Machine-learning estimates for real and hypothetical materials (not calculations).

With ML-r²SCAN with HSE06's shift, we obtain for amorphous Ta-Ti-B-O (cation ratio Ta:Ti:B = 86:9:5) (remark: a learned potential made the glass; this method failed a lab check) a predicted Tauc bandgap Eg of 4.56 eV. With ML-r²SCAN+U, we obtain for triclinic AuTa16Mo7O48 (P-1, No. 2) (remark: without LO-TO splitting) a top zone-centre optical mode of 857 cm^-1. With ML-r²SCAN+rVV10, we obtain for the Ti2O3(11-20)/ThGe(100) interface (remark: this method failed a lab check) a work of separation of 1.53 J/m^2. Calculations on hexagonal Ta3Zn3SiTe9 (P63/mmc, No. 194) with ML-r²SCAN+rVV10 yield a bulk modulus of 46.5 GPa.